Estimates, from a fitted model

Reminder to self: ML-estimated atomic volume of K<sub>2</sub>MnSeO<sub>4</sub>F<sub>3</sub> (space group Pbcn) = 13.44 Å³.

Short answer: ML-estimated bulk modulus of Mg<sub>2.99</sub>Y<sub>0.01</sub>Sb<sub>0.87</sub>Bi<sub>1.13</sub> is 30.8 GPa.

The room-temperature ML-estimated band gap of RuSi<sub>0.37</sub>Ge<sub>0.63</sub> comes to 0.16 eV.

Exercise 4. Use the fact that the ML-estimated phononic thermal conductivity of Ti<sub>0.086</sub>Nb<sub>0.774</sub>CoSb [F-43m] is 2.26 W/(m K).